compound & space group & system & functional & result \\
\hline
Al$_2$Au$_2$Th & No. 139 & - & ML-r2SCAN meta-GGA & reflectance at 550 nm 55.7 % \\
Sc3VN6 & Cmc21 & - & ML-HSE06 hybrid DFT & estimated E$_g$^dir 2.07 eV \\
Ru$_5$V$_7$ & No. 65 & - & ML-r2SCAN meta-GGA & interband ε$_2$ at 1.5 eV 35.0 \\
BiAgNi & No. 63 & - & ML-r2SCAN meta-GGA & second-order elastic constant C$_{66}$ 25.1 GPa \\
Ca$_2$TeI$_2$ & No. 164 & - & ML-r2SCAN+rVV10 & formation energy E$_f$ calculated with spin–orbit coupling (SOC) -1.90 eV atom⁻¹ \\
Ca2Mg6Be2Si3O16 & Fd-3m & at 300 K & ML-r2SCAN meta-GGA & constant-volume volumetric heat capacity ρc_v 2.88 MJ/(m³ K) \\
Mn$_2$LuO$_5$ & No. 55 & - & ML-r2SCAN+U & vibrational Helmholtz free energy at 1000 K -185 meV atom⁻¹ \\
C$_5$H$_{16}$ClN$_2$O$_4$PFe & No. 2 & - & ML-r2SCAN+rVV10 shifted to the HSE06 gap & direct contribution to the absorption coefficient at 589 nm 0.0 per μm \\
Ag2ZrTe2S & C2/m & - & ML-r2SCAN meta-GGA & Poisson's ratio 0.331 \\
Ag2GeTeS2 & Imm2 & - & ML-r2SCAN+rVV10 & Poisson's ratio 0.386 \\
orthorhombic NiSi(001)/cubic LaAlO$_3$(110) & - & - & ML-r2SCAN+rVV10 & shortest nearest-neighbour distance across the interface 1.68 angstrom \\
Pt$_2$La & No. 74 & - & ML-r2SCAN meta-GGA & vibrational Helmholtz free energy at 298 K -65 meV atom⁻¹ \\
Y5Sn4Bi & P4/mmm & - & ML-r2SCAN meta-GGA & reflectance at 450 nm 50.0 % \\
IrAg$_7$Ni$_7$Co & No. 225 & - & ML-DFT (PBEsol) & lowest energy among non-FM spin configurations, referenced to FM 0 meV per magnetic atom \\
Ir$_8$Si & No. 11 & - & ML-r2SCAN meta-GGA & magnetization M 0.000 μ_B/atom \\
MnNiCoGa & F-43m & - & ML-r2SCAN meta-GGA & average interband ε₂ between 800 and 2500 nm 6.3 \\